CaCr2Ga4 [I4/mmm] was studied in ML-DFT-r2SCAN, where its estimated band gap Eg equals 0.00 eV.
Within ML-DFT-r2SCAN, Ti9Fe2CoRh6 [C2/c] is found to have an estimated band gap Eg of 0.00 eV.
Within ML-DFT-r2SCAN, Nb2Cr2Sn2Mo [P3m1] is found to have an estimated band gap Eg of 0.00 eV.
Within ML-DFT-r2SCAN, SrIr4Be [P6/mmm] is found to have an estimated band gap Eg of 0.00 eV.
Ti4Cr3GeN4 [R3m] was studied in ML-r²SCANh, where its estimated band gap Eg equals 0.00 eV.
Within ML-DFT-r2SCAN, LaFe2Se2 [I4/mmm] is found to have an estimated band gap Eg of 0.00 eV.
Within ML-DFT-r2SCAN, ScTi3N2Te2 [P21/m] is found to have an estimated band gap Eg of 0.00 eV.
Nb12ZnIn3 [Pmmm] was studied in ML-DFT-r2SCAN, where its estimated band gap Eg equals 0.00 eV.
Within ML-DFT-r2SCAN, YScO2 [R-3m] is found to have an estimated band gap Eg of 0.00 eV.
Within ML-DFT-r2SCAN, SrLaZrTaO4N2 [P21] is found to have an estimated band gap Eg of 2.39 eV.
SrLaPt2Au4 [P2/c] was studied in ML-DFT-r2SCAN, where its estimated band gap Eg equals 0.00 eV.
Mg3Mn3Co2P15W9N [P4/mmm] was studied in ML-DFT-r2SCAN, where its estimated band gap Eg equals 0.00 eV.
Within ML-DFT-r2SCAN, La4BAs3P4Rh8 [P-6m2] is found to have an estimated band gap Eg of 0.00 eV.
Within ML-r²SCAN+rVV10, K2VSbSe2S3 [P21/m] is found to have an estimated band gap Eg of 1.48 eV.
Within ML-DFT-r2SCAN, LaPd6Si3 [Cmcm] is found to have an estimated band gap Eg of 0.00 eV.
TiGa2W3 [C2/m] was studied in ML-DFT-r2SCAN, where its estimated band gap Eg equals 0.00 eV.
Ca4PoTeO8 [R-3c] was studied in ML-DFT-r2SCAN, where its estimated band gap Eg equals 1.98 eV.
Within ML-r²SCAN+rVV10, Ba2MgCrN4 [I-4] is found to have an estimated band gap Eg of 1.50 eV.
Tl3TeO3F3 [R3m] was studied in ML-DFT-r2SCAN, where its estimated band gap Eg equals 3.33 eV.
CaAg2Ge [Cmc21] was studied in ML-DFT-r2SCAN, where its estimated band gap Eg equals 0.00 eV.
Cr6Rh4Au2N3 [P-3] was studied in ML-DFT-r2SCAN, where its estimated band gap Eg equals 0.00 eV.
Zr4Al25In6 [P6/mmm] was studied in ML-DFT-r2SCAN, where its estimated band gap Eg equals 0.00 eV.
Ni4Sb4Zr [P4/nmm] was studied in ML-DFT-r2SCAN, where its estimated band gap Eg equals 0.00 eV.
Within ML-DFT-PBEsol, Ca4Ag3Ir4O17 [I4mm] is found to have an estimated band gap Eg of 0.00 eV.